Values estimated by a neural network for possibly hypothetical materials (not calculations)

Calculations on 50In2O3·43.8SiO2·6.2Ga2O3 glass with ML-r2SCAN with HSE06's shift (remark: a learned potential made the glass; this method failed a lab check) yield a refractive index at 633 nm of 1.901.
With ML-r2SCAN with HSE06's shift, we obtain for 81Al2O3·11Y2O3·8P2O5 glass (remark: a learned potential made the glass; this method failed a lab check) a refractive index at 633 nm of 1.690.
Calculations on 63.2SnO2·9.9In2O3·19.9SiO2·7Al2O3 glass with ML-r2SCAN with HSE06's shift (remark: a learned potential made the glass; this method failed a lab check) yield a refractive index at 633 nm of 1.933.
Calculations on amorphous Zn72As28 oxide with ML-r2SCAN with HSE06's shift (remark: a learned potential made the glass; this method failed a lab check) yield a refractive index at 633 nm of 1.925.
With ML-r2SCAN with HSE06's shift, we obtain for 53.8BaO·17Al2O3·29.2SiO2 glass (remark: a learned potential made the glass; this method failed a lab check) a refractive index at 633 nm of 1.706.
With ML-r2SCAN with HSE06's shift, we obtain for 94MgO·6HfO2 glass (remark: a learned potential made the glass; this method failed a lab check) a refractive index at 633 nm of 1.740.
With ML-r2SCAN with HSE06's shift, we obtain for 86.9B2O3·13.1GeO2 glass (remark: a learned potential made the glass; this method failed a lab check) a refractive index at 633 nm of 1.485.
With ML-r2SCAN with HSE06's shift, we obtain for 29.3Ga2O3·49.6ZnO·19.5In2O3·1.5Al2O3 glass (remark: a learned potential made the glass; this method failed a lab check) a refractive index at 633 nm of 1.994.
With ML-r2SCAN with HSE06's shift, we obtain for 71SiO2·19.7PbO·9.3P2O5 glass (remark: a learned potential made the glass; this method failed a lab check) a refractive index at 633 nm of 1.625.
Calculations on amorphous Hf60Mo40 oxide with ML-r2SCAN with HSE06's shift (remark: a learned potential made the glass; this method failed a lab check) yield a refractive index at 633 nm of 2.032.
Calculations on amorphous Al61Si28Sc11 oxynitride with 20% N with ML-r2SCAN with HSE06's shift (remark: a learned potential made the glass; this method failed a lab check) yield a refractive index at 633 nm of 1.773.
Calculations on 31.9Al2O3·55.1HfO2·13B2O3 glass with ML-r2SCAN with HSE06's shift (remark: a learned potential made the glass; this method failed a lab check) yield a refractive index at 633 nm of 1.840.
Calculations on 66ZnO·23WO3·11SiO2 glass with ML-r2SCAN with HSE06's shift (remark: a learned potential made the glass; this method failed a lab check) yield a refractive index at 633 nm of 1.914.
With ML-r2SCAN with HSE06's shift, we obtain for amorphous Ti79Si21 oxide (remark: a learned potential made the glass; this method failed a lab check) a refractive index at 633 nm of 2.179.
Calculations on 56.1Ta2O5·37.4BaO·6.5Al2O3 glass with ML-r2SCAN with HSE06's shift (remark: a learned potential made the glass; this method failed a lab check) yield a refractive index at 633 nm of 1.969.
With ML-r2SCAN with HSE06's shift, we obtain for amorphous Zr35Ta33Hf22Al10 oxide (remark: a learned potential made the glass; this method failed a lab check) a refractive index at 633 nm of 2.104.
With ML-r2SCAN with HSE06's shift, we obtain for Si59N13H28 glass (at.%, mass density 2.014 g cm⁻³) (remark: a learned potential made the glass; this method failed a lab check) a refractive index at 633 nm of 3.18.
With ML-r2SCAN with HSE06's shift, we obtain for (ZnO)0.942(Ga2O3)0.032(In2O3)0.026 glass (remark: a learned potential made the glass; this method failed a lab check) a refractive index at 633 nm of 2.084.
With ML-r2SCAN with HSE06's shift, we obtain for 23.9P2O5·38.7HfO2·32.3TiO2·5.2La2O3 glass (remark: a learned potential made the glass; this method failed a lab check) a refractive index at 633 nm of 1.899.
With ML-r2SCAN with HSE06's shift, we obtain for Te0.7Ge0.24Zr0.06O0.878N0.748 glass (remark: a learned potential made the glass; this method failed a lab check) a refractive index at 633 nm of 2.272.
With ML-r2SCAN with HSE06's shift, we obtain for 63HfO2·28.3SiO2·8.7Y2O3 glass (remark: a learned potential made the glass; this method failed a lab check) a refractive index at 633 nm of 1.924.
Calculations on 48.6GeO2·43.2ZnO·8.1In2O3 glass with ML-r2SCAN with HSE06's shift (remark: a learned potential made the glass; this method failed a lab check) yield a refractive index at 633 nm of 1.894.
With ML-r2SCAN with HSE06's shift, we obtain for Al0.44Si0.37B0.19O0.988N0.465 glass (remark: a learned potential made the glass; this method failed a lab check) a refractive index at 633 nm of 1.723.
Calculations on 76.8ZnO·8.1Ga2O3·15.1SiO2 glass with ML-r2SCAN with HSE06's shift (remark: a learned potential made the glass; this method failed a lab check) yield a refractive index at 633 nm of 1.884.
With ML-r2SCAN with HSE06's shift, we obtain for 31.3Ga2O3·37.3SnO2·17.9In2O3·13.4GeO2 glass (remark: a learned potential made the glass; this method failed a lab check) a refractive index at 633 nm of 1.989.
With ML-r2SCAN with HSE06's shift, we obtain for 69Ta2O5·25K2O·6Nb2O5 glass (remark: a learned potential made the glass; this method failed a lab check) a refractive index at 633 nm of 1.979.
Calculations on 48.4In2O3·38.7GeO2·12.9P2O5 glass with ML-r2SCAN with HSE06's shift (remark: a learned potential made the glass; this method failed a lab check) yield a refractive index at 633 nm of 1.905.
With ML-r2SCAN with HSE06's shift, we obtain for Si0.74Hf0.26O0.396N1.07 glass (remark: a learned potential made the glass; this method failed a lab check) a refractive index at 633 nm of 2.097.
Calculations on 57ZrO2·43MgO glass with ML-r2SCAN with HSE06's shift (remark: a learned potential made the glass; this method failed a lab check) yield a refractive index at 633 nm of 2.022.
With ML-r2SCAN with HSE06's shift, we obtain for (ZnO)0.718(In2O3)0.282 glass (remark: a learned potential made the glass; this method failed a lab check) a refractive index at 633 nm of 2.164.
With ML-r2SCAN with HSE06's shift, we obtain for 35.7ZnO·34.6SiO2·21.6WO3·8.1Ga2O3 glass (remark: a learned potential made the glass; this method failed a lab check) a refractive index at 633 nm of 1.750.
With ML-r2SCAN with HSE06's shift, we obtain for 74B2O3·18.3Nb2O5·7.7BaO glass (remark: a learned potential made the glass; this method failed a lab check) a refractive index at 633 nm of 1.677.